Surrogate-model predictions

According to surrogate r²SCAN+rVV10, orthorhombic CaAg (010) grown on hexagonal Ti (10-11) has a work of separation (WoS) of 1.99 J/m².

According to surrogate r²SCAN+rVV10, orthorhombic InS (100) grown on orthorhombic CsPbBr3 (010) has a work of separation (WoS) of 0.24 J/m².

At the surrogate r²SCAN+rVV10 level, Fm-3m Ir(100) on Cmcm HfSi2(021) shows a work of separation (WoS) of 5.2 J/m².

At the surrogate r²SCAN+rVV10 level, trigonal Ti3O (10-11) grown on cubic LaNi2 (110) shows a work of separation (WoS) of 3.38 J/m².

According to surrogate r²SCAN+rVV10, hexagonal LiPd (10-11) grown on tetragonal Ni2B (211) has a work of separation (WoS) of 3.23 J/m².

According to surrogate r²SCAN+rVV10, cubic Co (100) grown on orthorhombic GeS (100) (remark: this method failed a lab check: work of separation) has a work of separation (WoS) of 1.91 J/m².

According to surrogate r²SCAN+rVV10, I-42d CuGaSe2(110) on Pnma LaGaO3(100) has a work of separation (WoS) of 1.22 J/m².

At the surrogate r²SCAN+rVV10 level, cubic KI (100) grown on cubic SrO (100) shows a work of separation (WoS) of 0.29 J/m².

At the surrogate r²SCAN+rVV10 level, orthorhombic Pd3Te2 (110) grown on orthorhombic YF3 (101) (remark: this method failed a lab check: work of separation) shows a work of separation (WoS) of 0.47 J/m².

According to surrogate r²SCAN+rVV10, tetragonal NbRu (111) grown on monoclinic Ni3Sn4 (100) has a work of separation (WoS) of 4.03 J/m².

According to surrogate r²SCAN+rVV10, tetragonal LaCuOSe (100) grown on cubic LiAlSi (100) has a work of separation (WoS) of 1.4 J/m².

At the surrogate r²SCAN+rVV10 level, Pm-3m YMg(100) on Pnma NiSi(001) shows a work of separation (WoS) of 3.46 J/m².

At the surrogate r²SCAN+rVV10 level, a Ce (001)/Sn-ended Ti2SnC (0001) (211 MAX structure) stack (remark: this method has passed no lab check, and failed one on pairs that react) shows an interfacial cleavage energy of 2.81 J/m².

According to surrogate r²SCAN+rVV10, I4/mmm CaO2(001) on I-42d CaGeN2(101) has a work of separation (WoS) of 1.32 J/m².

According to surrogate r²SCAN+rVV10, cubic ThSe (100) grown on cubic TbAs (100) has a work of separation (WoS) of 1.47 J/m².

At the surrogate r²SCAN+rVV10 level, rhombohedral LiPb (10-11) grown on tetragonal TaP (001) shows a work of separation (WoS) of 2.58 J/m².